Estimates, from a fitted model

Columns: ML-estimated modulus of compression [GPa]; ML-estimated atomic volume Ω [Å^3]
cubic Ti3N4 (I-43d) is 248 9.27
Sr3(AsO4)2 is 82 13.89
Rb0.2K0.8I is 11.9 45.7
TaVCdO6 is 121 12.27
Ca0.9Ba0.1S is 61 24.1
NaBiS2O6 is 38.4 14.37
K5NdAg2I10 is 13.9 40.2
orthorhombic Al0.11Fe0.89S2H (Pmn21) is 39.5 16.68
CoH2 is 145 5.79
Mg0.8Ca0.2S is 70 18.95
KAu0.92Bi0.08S2O8 is 25.6 14.14
Sm2Ge2O7 is 139 13.20
PdNiO2 (R-3m) is 180 10.56
Ta2InZn2 is 141 16.87
MnV3.76Sn0.24Se8 is 61 20.2
FeBi2 is 61 23.6
BaTl2Cr4H2O15 is 39.2 14.63
CeNi2CMo2 is 178 14.44
Te3Zn is 26.9 30.9
RbAlTe3O8 is 35.1 16.44
Sm1.85Bi0.15Ir2O7 is 197 12.46
YN3 is 85 13.20
Lu2SeIrO7 is 116 12.87
FeSi(OH)6 is 68 8.06